# Properties predicted by machine learning for known or invented materials (not first-principles results)

When Os$_{4}$AuGeRu$_{2}$ (P$\bar{6}$m2) is calculated with ML-r2SCAN, the imaginary part of the dielectric constant due to interband transitions at 1 eV is 61.

When YTa$_{2}$Ni$_{4}$ (I4/mmm) is calculated with ML-r2SCAN, the cell volume per atom is 14.9 Å3/atom.

When TiPt$_{3}$Al$_{2}$ (P4/mmm) is calculated with ML-r2SCAN, the C12 is 127 GPa.

We ran ML-r2SCAN on TlPd(CO$_{3}$)$_{2}$ (P$\bar{1}$) and found that its predicted volume deformation potential of the band gap a$_{V}$ is 1.17 eV.

We ran ML-r2SCAN on Y$_{6}$O$_{5}$ (C2/m) and found that its DOS(E$_{F}$) is 0.399 per eV per atom.

When Sr$_{2}$AgBi (Fm$\bar{3}$m) is calculated with ML-HSE06, the predicted E$_{g}$^dir is 0.34 eV.

When AgZnO$_{2}$ (R$\bar{3}$m) is calculated with ML-r2SCAN, the imaginary part of the dielectric constant due to interband transitions at 5 eV is 3.03.

We ran ML-r2SCAN on Ca$_{2}$Pt$_{3}$HfAl$_{4}$ (P$\bar{4}$m2) and found that its total DOS at the Fermi energy calculated with SOC is 0.568 per eV per atom.

When an Y$_{2}$Ti$_{2}$O$_{7}$(110)/YCuO$_{2}$(10$\bar{1}$0) junction is calculated with ML-r²SCAN+rVV10, the interface dipole is -0.59 eV.

We ran ML-r²SCAN with HSE06 band edges on Be$_{5}$Au on InP(110) (remark: this method failed a lab check) and found that its p-type SBH is 1.13 eV.

We ran ML-r2SCAN on BaZn(CP$_{2}$)$_{2}$ (Pbca) and found that its cohesive energy is 4.42 eV/atom.

We ran ML-r2SCAN on Sc6K2OSi3 (C2/m) and found that its lowest unscreened intraband plasma energy over electric-field directions is 1.17 eV.